amorphous Ge31Al9Sb6Te44As10 by ML-r²SCAN+D3 (remark: a learned potential made the glass) → predicted band gap excluding tail states 1.10 eV
amorphous Ge27S31Se42 by ML-r²SCAN+D3 (remark: a learned potential made the glass) → predicted band gap excluding tail states 2.01 eV